# ML estimates for materials that may not exist

ML-r2SCAN meta-GGA run on ScIn3 on H-terminated diamond(001) finished: interface energy = 0.86 J/m²
ML-r2SCAN+rVV10 run on HfGaNbNiSi2 (Pmn2_1, #31) finished: bulk modulus = 175 GPa
ML-r2SCAN meta-GGA run on C8H6FKO3 (P2_1/c, #14) (remark: without LO-TO splitting) finished: highest zone-center phonon frequency = 3227 cm⁻¹
ML-DD-RSH-CAM run on YSc2N3 (P-3m1), Hf on Y's site (remark: further charges may be stable) finished: transition level above valence band (0/-1) = 1.40 eV
ML-r2SCAN+rVV10 run on Na2YBiS4 (P2/m), neutral Y vacancy, Y-rich finished: formation energy = 9.29 eV
ML-r2SCAN meta-GGA run on Mn4Pd3Ga (Im-3m, #229) finished: formation energy = -0.44 eV per atom
ML-r2SCAN+rVV10 with HSE06 band edges run on Cu2CdSnTe3S (Cm), Sb on Sn's site (remark: further charges may be stable) finished: transition level above valence band (+1/0) = 0.41 eV
ML-r2SCAN+U run on Cs2Mo4O13 (P63) finished: formation energy = -2.03 eV per atom
ML-r2SCAN meta-GGA run on Cr2MgSi2 (P4/mbm, #127), (110) facet finished: surface energy = 1.71 J/m²
ML-r2SCAN meta-GGA run on film of scandium phosphide on zinc telluride (001) finished: interface energy = 0.50 J/m²
ML-DFT (PBEsol) run on Ti5CoAs2 (I4/mcm, #140), (112) facet finished: surface energy = 1.81 J/m²
ML-r2SCAN+rVV10 with HSE06 band edges run on interface between nickel monoaluminide (110) and scandium oxide (110) finished: electron barrier = 2.03 eV